- (110)-oriented BaScF₅ surface (#19): ML-DFT (r2SCAN) tensile surface stress averaged over directions 0.57 N/m